Values estimated by a neural network for known or invented materials (not first-principles results).

YPSe3S (P-1, #2), sulfur-site chlorine (Cl_S), in the growth regime where the defect forms most readily by ML-r²SCAN+rVV10 with HSE06 band edges (remark: further charges may be stable) → defect formation energy at mid-gap 1.16 eV
silver magnesium aluminum selenide (AgMg2AlSe4) (I-42m, #121), magnesium-site nickel (Ni_Mg), in the growth regime where the defect forms most readily by ML-r²SCAN+rVV10 with HSE06 band edges (remark: further charges may be stable) → defect formation energy at mid-gap 0.61 eV
CaZrO3 (R3c), interstitial O by an ML model of the study of a defect (r²SCAN, against HSE06's band edges) (remark: further charges may be stable) → defect formation energy (DFE) with EF at the center of the band gap, under defect-favoring growth conditions 1.53 eV
LiNb3O8 (Cmcm), interstitial Nb, in the growth that favours it most by ML-r²SCAN with HSE06 band edges (remark: further charges may be stable) → defect formation energy at mid-gap -2.72 eV
PtO2 (P-3m1), Al on O's site by an ML model of the study of a defect (r²SCAN+rVV10, against HSE06's band edges) (remark: further charges may be stable) → defect formation energy (DFE) with EF at the center of the band gap, under defect-favoring growth conditions 7.43 eV
ordered In0.5Al0.5Sb (I-42d, #122), gold at an interstitial site (Au_i) by an ML model of the study of a defect (r²SCAN, against HSE06's band edges) (remark: further charges may be stable) → defect formation energy (DFE) with EF at the center of the band gap, under defect-favoring growth conditions 1.42 eV
cesium zinc gallium arsenide (CsZnGaAs2) (C2/m, #12), hydrogen at an interstitial site (H_i) by an ML model of the study of a defect (r²SCAN, against HSE06's band edges) (remark: further charges may be stable) → defect formation energy (DFE) with EF at the center of the band gap, under defect-favoring growth conditions 1.37 eV
lead sulfide (PbS3) (P2_1/m, #11), magnesium at an interstitial site (Mg_i) by an ML model of the study of a defect (r²SCAN+rVV10, against HSE06's band edges) (remark: further charges may be stable) → defect formation energy (DFE) with EF at the center of the band gap, under defect-favoring growth conditions 1.37 eV
SrZr(PO4)2 (P-1, #2), oxygen-site aluminum (Al_O), in the growth regime where the defect forms most readily by ML-r²SCAN with HSE06 band edges (remark: further charges may be stable) → defect formation energy at mid-gap 3.54 eV
indium tin telluride (In2SnTe) (I-42d, #122), indium-site zinc (Zn_In) by an ML model of the study of a defect (r²SCAN+rVV10, against HSE06's band edges) (remark: further charges may be stable) → defect formation energy (DFE) with EF at the center of the band gap, under defect-favoring growth conditions 0.63 eV
scandium titanium oxide (Sc2Ti2O7) (C2/m, #12), titanium-site silicon (Si_Ti) by an ML model of the study of a defect (r²SCAN, against HSE06's band edges) (remark: further charges may be stable) → defect formation energy (DFE) with EF at the center of the band gap, under defect-favoring growth conditions -0.01 eV
germanium(II) selenide (P2_12_12_1, #19), selenium self-interstitial (Se_i) by an ML model of the study of a defect (r²SCAN, against HSE06's band edges) (remark: further charges may be stable) → defect formation energy (DFE) with EF at the center of the band gap, under defect-favoring growth conditions 1.79 eV